We used a machine-learned model to estimate what the named method would give for every value below; these are not calculations or measurements. Some random noise has been added.

With estimated r2SCAN+rVV10, the relaxed separation work (lower of the values for leaving the impurity on the film or on the substrate) for the Ru(0001)/LiTaO3(10-10) (lithium niobate structure) stack with B impurities at 1.1e15 cm⁻² between the layers (remark: this method failed a lab check: a work of adhesion's change between two substrates) is 2.01 J/m².
Note that the estimated r2SCAN+rVV10 separation energy per unit area (after relaxation, impurity kept on the side that minimizes the energy) for the Au(111)/C40-type NbSi2(11-21) junction incorporating H at 0.69 monolayer coverage (remark: this method has passed no lab check, and failed one on pairs that react) is 1.5 J/m².
The estimated r2SCAN+rVV10 result for the work of adhesion (energy per area to part the interface into relaxed surfaces, leaving the impurity where the energy is lower) of a layer of Al(001) on a substrate of C40-type TaSi2(11-21) with 1.7 atoms/nm² of O sandwiched between them (remark: this method has passed no lab check, and failed one on pairs that react) is 2.19 J/m2.
Using estimated r2SCAN, we find that the separation energy per unit area (after relaxation, impurity kept on the side that minimizes the energy) for anti-anatase-type Mo2N(001) coated with Cu(111), with 2.8 atoms/nm² of O at the boundary (remark: not checked against measurements) is 1.8 J/m².
The relaxed work of separation (impurity left on the energetically preferred surface) that estimated r2SCAN assigns to Sn(100)/rock salt-type HfN(001) with 8.9e14 atoms/cm² of N between film and substrate (remark: not checked against measurements) is 1.0 J/m2.
The estimated r2SCAN number for the separation energy per unit area (after relaxation, impurity kept on the side that minimizes the energy) of KTaO3(110) (cubic perovskite structure) coated with Ni(111), with O at a coverage of 0.17 ML at the boundary (remark: not checked against measurements) is 1.1 J/m2.
Here the relaxed film-substrate work of separation for K(110) on rock salt-type TiN(110) with 3.5e14 S atoms per square centimetre between them (remark: this method has passed no lab check, and failed one on pairs that react) is given by estimated r2SCAN+rVV10 as about 1.31 J/m².
The estimated r2SCAN+rVV10 data give the work of separation (relaxed, with the impurity staying on whichever surface gives the lower energy) for an interface holding B at a dose of 6.8e14 cm^-2 between NiAl(110) and NiSi2(110) (fluorite structure) (remark: this method has passed no lab check, and failed one on pairs that react) as 2.7 J/m2.
With estimated r2SCAN, the interfacial work of separation for LiTaO3(10-10) (lithium niobate structure) covered first with 1.3e15 atoms/cm² of H and then with Tl(0001) (remark: not checked against measurements) is 0.1 J/m².
If you need the relaxed separation energy per unit area for Rh(001) on HfO2(100) (polar orthorhombic hafnia structure) with 3.0 H atoms per square nanometre between them (remark: not checked against measurements), estimated r2SCAN gives about 0.7 J/m2.
With estimated r2SCAN+rVV10, the relaxed work of adhesion for a film of Sn(100) on β-gallia-type Al2O3(100) with H at an areal density of 12.3 nm^-2 at the interface (remark: this method failed a lab check: a work of adhesion's change between two substrates) is 0.4 J/m².
If estimated r2SCAN is used for an overlayer of Li(110) on α-silicon nitride-type Si3N4(0001) with 8.7 S atoms per square nanometre at the buried interface (remark: not checked against measurements), the resulting relaxed adhesion energy (work per area to split the interface, minimized over which surface keeps the impurity) is about 1.1 J/m2.
For the separation energy per unit area (after relaxation, impurity kept on the side that minimizes the energy) of the Au(111)/fluorite-type CeO2(110) boundary decorated with 10.8 Cl atoms per square nanometre (remark: this method failed a lab check: a work of adhesion's change between two substrates), estimated r2SCAN+rVV10 yields about 0.79 J/m².
If estimated r2SCAN+rVV10 is used for the interface between Ni(001) and bixbyite-type In2O3(110) containing Cr at a coverage of 3/4 ML (remark: this method failed a lab check: a work of adhesion's change between two substrates), the resulting impurity-modified work of separation is about 3.4 J/m².
Estimated impurity-modified work of separation for the Cr(110)/Ta-ended tungsten carbide-type TaN(0001) stack with 2.7 B atoms per square nanometre between the layers (remark: not checked against measurements) (estimated r2SCAN): about 6.7 J/m2.
